Estimates from a network trained on simulations for real and hypothetical materials.

Crystal  Symmetry  Functional  Im(ε) at 633 nm
intermetallic Pt3Ga2  P6_3/mmc, #194  ML-r²SCAN  24.7
La2Cu3Ga4Al  P-4m2  ML-r²SCAN  18.6
Mg4SiNi2Ir2Pt15  R-3m, #166  ML-r²SCAN  24.3
intermetallic Sc3Co  R-3, #148  ML-r²SCAN  20.5
TiLa2Mg9  R-3m  ML-r²SCAN  20.2
Zn7Ag2Ir3Pt12  Cmmm  ML-r²SCAN  23.1
intermetallic Li3Ni4Cu  Pmna, #53  ML-r²SCAN  15.8
La2V2Zn8Ni2Rh3  Cm  ML-r²SCAN  25.7
hafnium copper silicide HfCu4Si2  P4_2/mnm, #136  ML-r²SCAN  15.5
intermetallic Ba4Rh2Sn3  C2/m, #12  ML-r²SCAN  12.7
intermetallic Zr6MoRh  I4/mmm, #139  ML-r²SCAN  25.9
intermetallic Pt7Cu4Zn  P-3m1, #164  ML-r²SCAN  17.0
intermetallic In7Zn  Fm-3m, #225  ML-r²SCAN  15.0
intermetallic Y3Pd4Au7  C2/m, #12  ML-r²SCAN  17.1
intermetallic BaCuNi  F-43m, #216  ML-r²SCAN  15.8
intermetallic AcY2Ga9  R-3m, #166  ML-r²SCAN  29.2
Al6In14Ga3Fe24Ir6  C2/m, #12  ML-r²SCAN  19.8
LaV3Ga2Ir13Rh3  Pnma  ML-r²SCAN  40.7
Sc5Al  Cmmm  ML-r²SCAN  15.5
intermetallic Sc3Rh  P4/mmm, #123  ML-r²SCAN  12.4
CaI3Ge3  Pmmn, #59  ML-r²SCAN  6.5
CaAgIn6  P4/mmm  ML-r²SCAN  28.8
Sr8Y2PdPt  Pn-3  ML-r²SCAN  9.1
NbIn14Ag14Mo3Ir7  I4/mmm, #139  ML-r²SCAN  23.0
intermetallic Ba5Ga2Bi5  C2/m, #12  ML-r2SCAN+rVV10  13.5
Sc4GeTe4  I4/m, #87  ML-r2SCAN+rVV10  12.4
calcium lithium aluminum nitride CaLi2Al2N  I4/mmm, #139  ML-r²SCAN  12.3
lanthanum silicide La5Si3  P6_3/mcm, #193  ML-r²SCAN  19.6
intermetallic CaCoAu  Imma, #74  ML-r²SCAN  18.4
intermetallic SrSn2Ag2  P-3m1, #164  ML-r²SCAN  12.3
ytterbium lead germanide YbPb2Ge3  Cmc2_1, #36  ML-r²SCAN  25.9
Hf6Zr6MnAgRh10  Pn-3, #201  ML-r²SCAN  16.3